Note: every value here is a machine-learned estimate of the named method's result; none was calculated or measured. Some random noise has been added.

Result for the W interstitial placed at the PdGe-on-Si(111) interface (remark: an idealized interface), ML-estimated r2SCAN level, bulk-to-interface segregation energy: about -2.1 eV.
Result for the As_Si substitutional defect placed at the ScSi-on-Si(111) interface (remark: an idealized interface), ML-estimated r2SCAN level, segregation energy (best interface site versus semiconductor bulk, negative values favour pile-up): about -1.4 eV.
For reference, the ML-estimated r2SCAN segregation energy (dopant energy at the best interface site minus that inside the semiconductor) for interstitial Mo at an interface site in the ZrSi2 (C49)/SiGe(110) stack (remark: an idealized interface) is -2.2 eV.
At the ML-estimated r2SCAN level, the segregation energy per atom (most stable interface position minus a position inside the semiconductor) for interstitial Sc at the interface that Si(001) forms with RhGe (remark: an idealized interface) is -3.3 eV.
With ML-estimated r2SCAN, the segregation energy (dopant energy at the best interface site minus that inside the semiconductor) for B occupying one Ge site at the boundary between Ge(001) and a film of LaSi2 (remark: an idealized interface) is about -0.5 eV.
Within the ML-estimated r2SCAN approximation, the best-site segregation energy (interface minus semiconductor interior) for a single C interstitial at the interface of a-Lu0.8Ti0.2O1.6 on Si(001) (remark: an idealized interface; a learned potential made the glass) takes the value about -0.2 eV.
In the case of Te on the Si sublattice at the interface of Si(001) with an overlayer of ZrCr2 (relaxed from COD 1524738) (remark: an idealized interface), the interfacial segregation energy from ML-estimated r2SCAN is -1.9 eV.
Method: ML-estimated r2SCAN; property: energy of segregation (dopant at the optimal interface site minus dopant in the semiconductor); structure: the Bi-on-Ge substitution sitting between the Rh film and the Ge(110) surface (remark: an idealized interface); value: -1.6 eV.
The table lists the ML-estimated r2SCAN dopant segregation energy for an interface between ErAu and Si(111) containing S on a host lattice site (remark: an idealized interface) as about -2.3 eV.
Using ML-estimated r2SCAN, we find that the energy of segregation (dopant at the optimal interface site minus dopant in the semiconductor) for one Ru atom in an interstitial position sitting between the Hf5Ga3 film and the Si(001) surface (remark: an idealized interface) is -2.8 eV.
